Estimated by a model fitted to DFT

## SiC in P63mc, N migration by the interstitial mechanism, 4H, charge -2
surrogate r2SCAN meta-GGA results
migration barrier: 2.17 eV

## ZnO, diffusion of Zn-site Ba via Zn vacancies, 2- charge state
ML-HSE06 hybrid DFT results
migration barrier: 1.65 eV

## CdTe, diffusion of Cd-site Hf via Cd vacancies, neutral charge state
ML-predicted r2SCAN meta-GGA results
migration barrier: 1.6 eV